a SnO(001)/MoSe2(0001) heterostructure, lattice match 2 was studied in ML-r²SCAN+rVV10 with HSE06 band edges, where its valence band offset of SnO with respect to MoSe2 equals 0.79 eV.
a Ga2Te5(101)/CuGaSe2(110) heterostructure was studied in ML-r²SCAN+rVV10 with HSE06 band edges, where its valence band offset of Ga2Te5 with respect to CuGaSe2 equals -0.17 eV.
Within ML-r²SCAN+rVV10 with HSE06 band edges, P21/c Mg3P2O8(011) on Pnna BiTaO4(010) is found to have a valence band offset of Mg3P2O8 with respect to BiTaO4 of -2.62 eV.
Within ML-r²SCAN+rVV10 with HSE06 band edges, a CoAl2O4(110)/InGaAs2(001) [zincblende (100)] heterostructure is found to have a valence band offset of CoAl2O4 with respect to InGaAs2 of -2.35 eV.
a K2PtCl4(111)/cubic BN(100) heterostructure was studied in ML-r²SCAN+rVV10 with HSE06 band edges, where its valence band offset of K2PtCl4 with respect to BN equals -0.61 eV.
Within ML-r²SCAN+rVV10 with HSE06 band edges, an InVO4(011)/orthorhombic BaTiO3(100) heterostructure is found to have a valence band offset of InVO4 with respect to BaTiO3 of -1.06 eV.
I-42d ZnGeP2(100) on P42/nmc HfO2(100) was studied in ML-r²SCAN+rVV10 with HSE06 band edges, where its valence band offset of ZnGeP2 with respect to HfO2 equals 3.50 eV.
Within ML-r²SCAN+rVV10 with HSE06 band edges, R-3m AgScO2(01-12) on Pm-3m SrZrO3(100) is found to have a valence band offset of AgScO2 with respect to SrZrO3 of 0.61 eV.
Within ML-r²SCAN+rVV10 with HSE06 band edges, a NaScO2(0001)/ZnO(0001)B heterostructure, lattice match 2 is found to have a valence band offset of NaScO2 with respect to ZnO of -0.62 eV.
Within ML-r²SCAN+rVV10 with HSE06 band edges, a MgSb2O6(001)/Te(10-10) heterostructure is found to have a valence band offset of MgSb2O6 with respect to Te of -2.53 eV.
a KCl(100)/NbRuSb(100) heterostructure was studied in ML-r²SCAN+rVV10 with HSE06 band edges, where its valence band offset of KCl with respect to NbRuSb equals -4.61 eV.
Within ML-r²SCAN+rVV10 with HSE06 band edges, a Sb2S3(100)/RbN3(001) heterostructure is found to have a valence band offset of Sb2S3 with respect to RbN3 of 0.82 eV.
a NaI(100)/CdZnTe2(100) [zincblende (110)] heterostructure was studied in ML-r²SCAN+rVV10 with HSE06 band edges, where its valence band offset of NaI with respect to CdZnTe2 equals -1.34 eV.
Within ML-r²SCAN+rVV10 with HSE06 band edges, a LaLuO3(100)/InSe(0001) (P6_3/mmc) heterostructure is found to have a valence band offset of LaLuO3 with respect to InSe of -0.73 eV.
Fm-3m Li2S(110) on I-42d CuAlTe2(110) was studied in ML-r²SCAN+rVV10 with HSE06 band edges, where its valence band offset of Li2S with respect to CuAlTe2 equals -2.21 eV.
a LiC(011)/Rb2CaH4(001) heterostructure was studied in ML-r²SCAN+rVV10 with HSE06 band edges, where its valence band offset of LiC with respect to Rb2CaH4 equals -0.76 eV.
Within ML-r²SCAN+rVV10 with HSE06 band edges, a MgAl2Se4(0001)/Bi2Te3(0001) heterostructure is found to have a valence band offset of MgAl2Se4 with respect to Bi2Te3 of -0.03 eV.
a tetragonal ZrO2(001)/Cu2CdSiTe4(001) heterostructure was studied in ML-r²SCAN+rVV10 with HSE06 band edges, where its valence band offset of ZrO2 with respect to Cu2CdSiTe4 equals -4.22 eV.
a NiTiO3(0001)/rhombohedral Al2O3(11-23) heterostructure was studied in ML-r²SCAN+rVV10 with HSE06 band edges, where its valence band offset of NiTiO3 with respect to Al2O3 equals 0.32 eV.
Within ML-r²SCAN+rVV10 with HSE06 band edges, a Mg2GeO4(111)/hexagonal MoS2(0001) heterostructure is found to have a valence band offset of Mg2GeO4 with respect to MoS2 of -2.26 eV.
a CaTiO3(001)/Sb2Se3(100) heterostructure was studied in ML-r²SCAN+rVV10 with HSE06 band edges, where its valence band offset of CaTiO3 with respect to Sb2Se3 equals -1.94 eV.
Cm InGa3N4(010) [wurtzite (11-20)] on P2/c ScNbO4(010) was studied in ML-r²SCAN+rVV10 with HSE06 band edges, where its valence band offset of InGa3N4 with respect to ScNbO4 equals 2.16 eV.
Within ML-r²SCAN+rVV10 with HSE06 band edges, a Na2Se(111)/CaAgAs(10-10) heterostructure is found to have a valence band offset of Na2Se with respect to CaAgAs of -2.75 eV.
Within ML-r²SCAN+rVV10 with HSE06 band edges, an AlP(100)/AlSb(110) heterostructure is found to have a valence band offset of AlP with respect to AlSb of -1.10 eV.
Within ML-r²SCAN+rVV10 with HSE06 band edges, a Bi2Sn2O7(110)/Cs2HgO2(110) heterostructure is found to have a valence band offset of Bi2Sn2O7 with respect to Cs2HgO2 of -0.53 eV.
Within ML-r²SCAN+rVV10 with HSE06 band edges, a LaLuO3(001)/Cu2ZnSnS4(001) heterostructure is found to have a valence band offset of LaLuO3 with respect to Cu2ZnSnS4 of -1.86 eV.
I4/mcm CsN3(112) on I-42d AgGaSe2(101) was studied in ML-r²SCAN+rVV10 with HSE06 band edges, where its valence band offset of CsN3 with respect to AgGaSe2 equals -1.35 eV.
Pm-3m SrMnO3(111) on R-3c Al2O3(0001) was studied in ML-r²SCAN+rVV10 with HSE06 band edges, where its valence band offset of SrMnO3 with respect to Al2O3 equals 0.76 eV.
a NaBr(100)/AlInAs2(100) [zincblende (110)] heterostructure was studied in ML-r²SCAN+rVV10 with HSE06 band edges, where its valence band offset of NaBr with respect to AlInAs2 equals -2.82 eV.
Within ML-r²SCAN+rVV10 with HSE06 band edges, P63mc ZnO(10-10) on P63mc CdS(11-20) is found to have a valence band offset of ZnO with respect to CdS of -0.58 eV.
Within ML-r²SCAN+rVV10 with HSE06 band edges, a CaHBr(001)/CaF2(110) heterostructure is found to have a valence band offset of CaHBr with respect to CaF2 of 1.67 eV.
Within ML-r²SCAN+rVV10 with HSE06 band edges, a RbCaF3(100)/AgAlTe2(110) heterostructure is found to have a valence band offset of RbCaF3 with respect to AgAlTe2 of -4.51 eV.